At the ML-r2SCAN+rVV10 level, amorphous In₂₃Ge₃₇Te₄₀ (at.%) (remark: a learned potential made the glass) shows a material density of 5.75 g/cm3. At the ML-r2SCAN+rVV10 level, amorphous (La₂O₃)₀.₄₇(Ta₂O₅)₀.₃₈(Nb₂O₅)₀.₁₅ (remark: a learned potential made the glass) shows a material density of 6.75 g/cm3.